Estimated by a model fitted to DFT

1. Cu3Au(111) on Si-ended CoSi(111) (FeSi structure): estimated r²SCAN+rVV10 (remark: this method has passed no lab check, and failed one on pairs that react) ideal work of separation (W_sep) 3.02 J m-2
2. tetragonal Nb₅Se₄(110) grown on ζ-Fe2N-type W₂C(111): estimated r²SCAN+rVV10 separation work 2.6 J m-2
3. Pm-3m VIr3(111) on Pm-3m RbHgF3(100): estimated r²SCAN+rVV10 (remark: this method failed a lab check: work of separation) separation work 2.13 J m-2
4. bct In(101) grown on NaCl-type NdS(100): estimated r²SCAN+rVV10 separation work 1.01 J m-2
5. Nb(110)–Y₂Si₂O₇(111) interface: estimated r²SCAN+rVV10 (remark: this method failed a lab check: a work of adhesion's change between two substrates) ideal work of separation (W_sep) 1.46 J m-2
6. In(101)–Co-ended CoSi(111) interface: estimated r²SCAN+rVV10 (remark: this method has passed no lab check, and failed one on pairs that react) ideal work of separation (W_sep) 2 J m-2
7. Fm-3m ZrB12(111) on R-3m RbLaSe2(0001): estimated r²SCAN+rVV10 (remark: this method failed a lab check: work of separation) separation work 0.5 J m-2
8. monoclinic ZrTe₃(001) grown on scheelite-type CaZnF₄(101): estimated r²SCAN+rVV10 (remark: this method failed a lab check: work of separation) separation work 0.31 J m-2
9. I4/mmm TiH2(112) on Fm-3m MnO(100): estimated r²SCAN+rVV10 (remark: this method failed a lab check: work of separation) separation work 1.83 J m-2
10. R32 Ni3S2(10-11) on P21/c La2Si2O7(001): estimated r²SCAN+rVV10 (remark: this method failed a lab check: work of separation) separation work 0.74 J m-2
11. α-Co₂Si(001) grown on tetragonal PdHg(101): estimated r²SCAN+rVV10 separation work 2.78 J m-2
12. cubic Fe(100) grown on tetragonal MoB(001): estimated r²SCAN+rVV10 separation work 4.96 J m-2
13. tetragonal Dy₂O₂Te(103) grown on cubic CsPbBr₃(110): estimated r²SCAN+rVV10 separation work 0.49 J m-2
14. Mg(0001)–BaWO₄(101) interface: estimated r²SCAN+rVV10 (remark: this method failed a lab check: a work of adhesion's change between two substrates) ideal work of separation (W_sep) 0.4 J m-2
15. tetragonal Ta₂Si(211) grown on NaCl-type NdTe(100): estimated r²SCAN+rVV10 separation work 1.85 J m-2
16. C49 ZrSi₂(001) grown on monoclinic In₂Ge₂O₇(110): estimated r²SCAN+rVV10 (remark: this method failed a lab check: work of separation) separation work 1.9 J m-2
17. P21/m Pt6Si5(001) on R-3m MoB2(10-11): estimated r²SCAN+rVV10 separation work 3.94 J m-2
18. tetragonal LaCuOS(102) grown on cubic BaO(100): estimated r²SCAN+rVV10 separation work 0.97 J m-2
19. rhombohedral ZnTiO₃(0001) grown on monoclinic In₂Ge₂O₇(010): estimated r²SCAN+rVV10 separation work 1.83 J m-2
20. CsCl-type TbMg(100) grown on hexagonal LaZn₅(101̄0): estimated r²SCAN+rVV10 separation work 2.5 J m-2
21. tetragonal ZrSiS(001) grown on chalcopyrite CuBS₂(101): estimated r²SCAN+rVV10 (remark: this method failed a lab check: work of separation) separation work 0.59 J m-2
22. orthorhombic BaPd(111) grown on tetragonal BaTiO₃(100): estimated r²SCAN+rVV10 (remark: this method failed a lab check: work of separation) separation work 1.58 J m-2
23. tetragonal BaAu₂O₄(112) grown on cubic GaP(110): estimated r²SCAN+rVV10 separation work 2.52 J m-2
24. Pt(001)–W₂C(111) interface: estimated r²SCAN+rVV10 (remark: this method has passed no lab check, and failed one on pairs that react) ideal work of separation (W_sep) 4.53 J m-2
25. tetragonal Mo₅Si₃(110) grown on face-centered cubic Pt(110): estimated r²SCAN+rVV10 separation work 5.1 J m-2
26. orthorhombic Y₃Ge₄(001) grown on tetragonal Co₂B(110): estimated r²SCAN+rVV10 separation work 3.49 J m-2
27. rhombohedral Ni₃Se₂(011̄2) grown on cubic Mg₂Sn(111): estimated r²SCAN+rVV10 (remark: this method failed a lab check: work of separation) separation work 0.72 J m-2
28. R-3m Bi2GeTe4(0001) on P4/nmm WO3(001): estimated r²SCAN+rVV10 separation work 0.25 J m-2
29. face-centered cubic Au(110) grown on orthorhombic IrGe(001): estimated r²SCAN+rVV10 separation work 2.23 J m-2
30. tetragonal BaHfN₂(001) grown on cubic CdSe(110): estimated r²SCAN+rVV10 separation work 0.79 J m-2
31. tetragonal FePd(101) grown on cubic CdS(111)A: estimated r²SCAN+rVV10 (remark: this method failed a lab check: work of separation) separation work 1.51 J m-2
32. Fm-3m YH2(111) on Fd-3m LaMg2(100): estimated r²SCAN+rVV10 separation work 1.26 J m-2